| formula | symmetry | system | theory | isotopically pure κph [W/(m·K)] |
|---|---|---|---|---|
| SrPtTeO₆ | P312 | at 300 K | ML-r2SCAN+U | 11 |